ML estimates for known or invented materials

Ca5Ti6VBi2P5 (R-3m) by ML-DFT (PBEsol) -> bulk modulus B 71 GPa